Surrogate-model predictions

crystal; space group; case; functional; remark; result
4H-SiC; P63mc; S on the Si sublattice as a nearest neighbour of O occupying one C site; ML-estimated HSE06; shallow levels aren't counted; thermodynamic +1/0 level above the valence band 2.38 eV
corundum (Al2O3); -; Ge substituting for Al immediately neighbouring the N interstitial; ML-estimated HSE06; shallow levels aren't counted; transition level above valence band (+1/0) 2.95 eV
InGaZnO4; P2/m; Re on In's site next to a vacancy of O, an ordered alloy; ML-predicted HSE06; shallow levels aren't counted; +3/+2 thermodynamic level (from VBM) 2.07 eV
Hf0.5Zr0.5O2 in hafnia's polar orthorhombic form, with Hf and Zr in alternate (001) planes; -; P at a site normally held by Hf as a nearest neighbour of an interstitial H atom; surrogate HSE06; shallow levels aren't counted; ε(+2/0) referenced to the valence band edge 3.4 eV
β-Si3N4; -; Ga on Si's site next to P on N's site; ML-estimated HSE06; shallow levels aren't counted; transition level for +3/+2 relative to the VBM 0.36 eV
monoclinic HfO2; P21/c; extra Be atom between lattice sites and substitutional Zr on the Hf site side by side; ML-estimated HSE06; shallow levels aren't counted; position of the +2/0 level above the VBM 4.3 eV
quartz (SiO2); P3221; nearest-neighbour configuration of one Ge atom in place of a host Si atom and Te occupying one O site; estimated HSE06; shallow levels aren't counted; thermodynamic charge transition level (-1/-2) from the valence band 7.27 eV
silicon; -; As on Si's site next to Pd on Si's site; ML-HSE06; shallow levels aren't counted; ε(+1/0) referenced to the valence band edge 0.55 eV